Estimated by a model fitted to DFT

MgO (space group Fm-3m), Cd on Mg's site next to interstitial Co
functional: ML-estimated hybrid DFT (HSE06)
binding energy of the complex (positive means attraction) for Cd(Mg)× + Co(i)••• → (Cd(Mg)–Co(i))•••: 0.21 eV

monoclinic gallium(III) oxide, substitutional Hf impurity at the Ga site adjacent to Be at an interstitial site
functional: surrogate hybrid DFT (HSE06)
binding energy of the complex (positive means attraction) for neutral defects: 0.16 eV

argutite (germania), substitutional Cu impurity at the Ge site adjacent to Fe at an interstitial site
functional: ML-hybrid DFT (HSE06)
binding energy of the complex (positive means attraction) for Cu(Ge)′′′ + Fe(i)• → (Cu(Ge)–Fe(i))′′: 2.09 eV

sinoite (disilicon dinitride oxide), substitutional Se impurity at the O site adjacent to Cr at an interstitial site
functional: surrogate hybrid DFT (HSE06)
binding energy of the complex (positive means attraction) for E_F at the VBM: -0.53 eV

bixbyite indium(III) oxide, substitutional Te impurity at the O site adjacent to Cu at an interstitial site
functional: ML-predicted hybrid DFT (HSE06)
binding energy of the complex (positive means attraction) for neutral defects: 0.47 eV

rutile titania, substitutional Ga impurity at the Ti site adjacent to a substitutional Mo impurity at the Ti site
functional: estimated hybrid DFT (HSE06)
binding energy of the complex (positive means attraction) for Ga(Ti)• + Mo(Ti)•• → (Ga(Ti)–Mo(Ti))•••: 0.06 eV

alpha-Al2O3 (space group R-3c), P on O's site next to Sr on Al's site
functional: ML-predicted hybrid DFT (HSE06)
binding energy of the complex (positive means attraction) for P(O)••• + Sr(Al)′ → (P(O)–Sr(Al))••: 3.16 eV

rhombohedral LAO, substitutional Sn impurity at the Al site adjacent to a substitutional Y impurity at the Al site
functional: estimated hybrid DFT (HSE06)
binding energy of the complex (positive means attraction) for E_F at the VBM: -0.09 eV

HfZrO4 (HZO) (space group Pc, no. 7), substitutional Ge impurity at the Zr site adjacent to a substitutional Sc impurity at the Hf site, an ordered alloy
functional: ML-predicted hybrid DFT (HSE06)
binding energy of the complex (positive means attraction) for Ge(Zr)• + Sc(Hf)× → (Ge(Zr)–Sc(Hf))•: 0.29 eV

beta-silicon nitride (space group P63/m, no. 176), substitutional Sn impurity at the Si site adjacent to H at an interstitial site
functional: ML-predicted hybrid DFT (HSE06)
binding energy of the complex (positive means attraction) for Sn(Si)× + H(i)′ → (Sn(Si)–H(i))′: 1.01 eV

polar orthorhombic hafnia (space group Pca21, no. 29), substitutional Ba impurity at the Hf site adjacent to a substitutional Nb impurity at the Hf site
functional: ML-hybrid DFT (HSE06)
binding energy of the complex (positive means attraction) for Ba(Hf)• + Nb(Hf)• → (Ba(Hf)–Nb(Hf))••: 0.28 eV

wurtzite ZnO (space group P63mc), C on O's site next to Ta on Zn's site
functional: ML-estimated hybrid DFT (HSE06)
binding energy of the complex (positive means attraction) for C(O)× + Ta(Zn)•• → (C(O)–Ta(Zn))••: 1.84 eV

4H-SiC (space group P63mc), B on Si's site next to Mg on Si's site
functional: surrogate hybrid DFT (HSE06)
binding energy of the complex (positive means attraction) for B(Si)′ + Mg(Si)′ → (B(Si)–Mg(Si))′′: -0.02 eV

wurtzite gallium(III) nitride (space group P63mc, no. 186), substitutional F impurity at the N site adjacent to a substitutional Sn impurity at the Ga site
functional: surrogate hybrid DFT (HSE06)
binding energy of the complex (positive means attraction) for F(N)•• + Sn(Ga)• → (F(N)–Sn(Ga))•••: -1.38 eV

C (space group Fd-3m), B on C's site next to Bi on C's site
functional: surrogate hybrid DFT (HSE06)
binding energy of the complex (positive means attraction) for neutral defects: 4.99 eV

zincblende gallium(III) arsenide (space group F-43m, no. 216), substitutional La impurity at the Ga site adjacent to a substitutional Ti impurity at the Ga site
functional: ML-estimated hybrid DFT (HSE06)
binding energy of the complex (positive means attraction) for La(Ga)× + Ti(Ga)× → (La(Ga)–Ti(Ga))×: 0.09 eV

diamond cubic silicon, Na at an interstitial site adjacent to Na at an interstitial site
functional: surrogate hybrid DFT (HSE06)
binding energy of the complex (positive means attraction) for E_F at midgap: -0.36 eV

rutile stannic oxide, substitutional Lu impurity at the Sn site adjacent to a substitutional Zr impurity at the Sn site
functional: ML-predicted hybrid DFT (HSE06)
binding energy of the complex (positive means attraction) for neutral defects: 0.36 eV

wurtzite AlN (space group P63mc), Ga on Al's site next to interstitial vanadium (V, which isn't a vacancy)
functional: estimated hybrid DFT (HSE06)
binding energy of the complex (positive means attraction) for Ga(Al)× + vanadium(i)•• → (Ga(Al)–vanadium(i))••: 0.07 eV

cuprite (copper(I) oxide), missing Cu atom adjacent to Co at an interstitial site
functional: ML-predicted hybrid DFT (HSE06)
binding energy of the complex (positive means attraction) for v(Cu)′ + Co(i)• → (v(Cu)–Co(i))×: 1.89 eV

c-boron nitride, substitutional Ta impurity at the B site adjacent to a missing N atom
functional: ML-estimated hybrid DFT (HSE06)
binding energy of the complex (positive means attraction) for Ta(B)× + v(N)• → (Ta(B)–v(N))•: 4.39 eV

ZnTe (zinc telluride) (space group F-43m, no. 216), substitutional Cl impurity at the Te site adjacent to a substitutional Sc impurity at the Zn site
functional: ML-predicted hybrid DFT (HSE06)
binding energy of the complex (positive means attraction) for Cl(Te)• + Sc(Zn)• → (Cl(Te)–Sc(Zn))••: 0.01 eV

zincblende SiGe, substitutional Ag impurity at the Ge site adjacent to a substitutional Pt impurity at the Ge site, an ordered alloy
functional: ML-hybrid DFT (HSE06)
binding energy of the complex (positive means attraction) for E_F at the VBM: 0.55 eV

monoclinic zirconium dioxide (space group P21/c, no. 14), substitutional La impurity at the Zr site adjacent to a substitutional Mn impurity at the Zr site
functional: ML-predicted hybrid DFT (HSE06)
binding energy of the complex (positive means attraction) for neutral defects: 0.9 eV

tetragonal SrTiO3 (space group I4/mcm), Fe on Ti's site next to K on Sr's site
functional: ML-hybrid DFT (HSE06)
binding energy of the complex (positive means attraction) for Fe(Ti)• + K(Sr)′ + 2 h⁺ → (Fe(Ti)–K(Sr))••: 0.2 eV

ZB indium(III) phosphide, substitutional As impurity at the In site adjacent to a substitutional Ga impurity at the P site
functional: ML-estimated hybrid DFT (HSE06)
binding energy of the complex (positive means attraction) for As(In)× + Ga(P)′ → (As(In)–Ga(P))′: 1.37 eV

zincblende gallium antimonide, substitutional Ge impurity at the Ga site adjacent to a substitutional N impurity at the Sb site
functional: ML-hybrid DFT (HSE06)
binding energy of the complex (positive means attraction) for Ge(Ga)• + N(Sb)× + 2 e⁻ → (Ge(Ga)–N(Sb))′: 0.28 eV

cubic zinc sulphide, Cl at an interstitial site adjacent to Co at an interstitial site
functional: surrogate hybrid DFT (HSE06)
binding energy of the complex (positive means attraction) for Cl(i)′ + Co(i)• → (Cl(i)–Co(i))×: 0.82 eV

cubic scandia, Cr at an interstitial site adjacent to Na at an interstitial site
functional: ML-estimated hybrid DFT (HSE06)
binding energy of the complex (positive means attraction) for Cr(i)′ + Na(i)× → (Cr(i)–Na(i))′: 0.75 eV

zircon (ZrSiO4), substitutional Mn impurity at the Zr site adjacent to a substitutional S impurity at the O site
functional: estimated hybrid DFT (HSE06)
binding energy of the complex (positive means attraction) for Mn(Zr)× + S(O)•••• → (Mn(Zr)–S(O))••••: 1.15 eV

A-type lanthana, substitutional Al impurity at the La site adjacent to a substitutional Ga impurity at the La site
functional: ML-hybrid DFT (HSE06)
binding energy of the complex (positive means attraction) for Al(La)× + Ga(La)′′ → (Al(La)–Ga(La))′′: 0.27 eV

alpha-quartz silicon dioxide (space group P3221, no. 154), substitutional Sn impurity at the Si site adjacent to a missing Si atom
functional: surrogate hybrid DFT (HSE06)
binding energy of the complex (positive means attraction) for neutral defects: 1.53 eV